Within an ML model of a learned potential, amorphous Ge33As6Se30Te31 is found to have a dens. of 4.78 g/cm^3.
Within an ML model of a learned potential, amorphous La53Si40Ti7 oxynitride with 24% N is found to have a dens. of 4.96 g/cm^3.
melt-quenched amorphous Sr0.73Si0.27O0.862N0.272 was studied in an ML model of a learned potential, where its dens. equals 4.10 g/cm^3.
Within an ML model of a learned potential, amorphous Sc63Al24As13 oxide is found to have a dens. of 3.71 g/cm^3.
Within an ML model of a learned potential, amorphous Ge29Si29Sb2Se30S10 is found to have a dens. of 3.73 g/cm^3.
melt-quenched amorphous Nb55Si5Se40 was studied in an ML model of a learned potential, where its dens. equals 4.73 g/cm^3.
Within an ML model of a learned potential, melt-quenched amorphous Si25Sb4Te49S22 is found to have a dens. of 3.79 g/cm^3.
Within an ML model of a learned potential, amorphous Si52Sc48 oxynitride with 29% N is found to have a dens. of 3.20 g/cm^3.